Estimates, from a fitted model

# ML-estimated volume per atom [Å³]
SrCs2N2Cl2O6, 20.4
GdFe4Sb0.12P11.88, 14.01
K2SiSb (No. 63), 33.7
Ga2Ba3Te18P6H6, 28.3
CrSTaTe4, 25.1
BiTl2O4, 17.85
NiLiKSO5, 12.21
Cmcm CaDyAgSe3, 24.3
Y2Ga, 26.3
InVBa3O7 (No. 107), 16.18
Pb2Ba2O5, 17.58
Cu2Ca2TeBr2O6, 16.58
Yb4Ca3O9, 13.79
MnH2NCl2, 15.55
MnH6C6Br2N4Cl2, 14.88
CeBaF6, 15.92